# Approximate values from a learned model for possibly hypothetical materials (not simulated directly)

ML-DFT-r2SCAN gives FrUZnGeBiO8 in C2, no. 5 a frequency of the highest phonon mode of 841 cm⁻¹.
ML-DD-r2SCANH with spin-orbit coupling gives Sr2SiO4 in P63 an offset of the lowest direct gap above the band gap computed with DD-r²SCANH of 0.024 eV.
ML-r2SCAN+rVV10 and r2SCAN gives CsBa2SnTe4Cl in I4/mcm, no. 140 a polaron binding energy Ep (holes) of 34 meV.
ML-DFT-r2SCAN predicts that La6Y3Mg2In4Ni9 in P-62m, no. 189 has an imaginary dielectric function ε2 (interband only) at 1.5 eV of 23.9.